* Al0.25Ga0.75N/Mg0.1875Zn0.8125O interface on ZnO(0001): ML-HSE06 with spin–orbit coupling (remark: this method failed a lab check) conduction band offset E_c(second layer) − E_c(first layer) -0.36 eV
* Si0.5625Ge0.4375/Si0.3125Ge0.6875 interface on GaAs0.5625P0.4375(001): ML-HSE06 with spin–orbit coupling (remark: this method failed a lab check) conduction band offset E_c(second layer) − E_c(first layer) 0.22 eV
* AlSb/InAs0.75P0.25 on InP(001): ML-HSE06 with spin–orbit coupling (remark: this method failed a lab check) conduction band offset E_c(second layer) − E_c(first layer) -0.92 eV
* In0.875Ga0.125As/GaAs0.625Sb0.375 interface on Al0.25Ga0.75As(001): ML-HSE06 with spin–orbit coupling (remark: this method failed a lab check) conduction band offset E_c(second layer) − E_c(first layer) 0.69 eV
* Al0.4375Ga0.5625As/In0.25Ga0.75As interface on InP(001): ML-HSE06 with spin–orbit coupling (remark: this method failed a lab check) conduction band offset E_c(second layer) − E_c(first layer) -0.59 eV
* In0.375Ga0.625As0.3125P0.6875/Al0.3125Ga0.6875As0.625P0.375 on GaAs(001): ML-HSE06 with spin–orbit coupling (remark: this method failed a lab check) conduction band offset E_c(second layer) − E_c(first layer) 0.23 eV
* Cd0.25Mg0.75Se0.75Te0.25/AlSb interface on GaSb(001): ML-HSE06 with spin–orbit coupling (remark: this method failed a lab check) conduction band offset E_c(second layer) − E_c(first layer) 0.57 eV
* GaAs0.25Sb0.75/In0.0625Al0.3125Ga0.625As interface on In0.125Al0.875As(001): ML-HSE06 with spin–orbit coupling (remark: this method failed a lab check) conduction band offset E_c(second layer) − E_c(first layer) -0.12 eV